At the ML-DFT-r2SCAN level, K3MnO3Se (space group R3c) shows a r²SCAN bandgap excluding SOC of 1.95 eV.